These calculated values have been blurred a little, so none is exact

Task: estimate the approximate HSE06 result for a Vac$_{O}$-C$_{O}$ pair in monoclinic HfO$_{2}$.
Answer: binding energy (isolated defects minus complex) for n-type limit, E$_{F}$ = E$_{c}$ -0.29 eV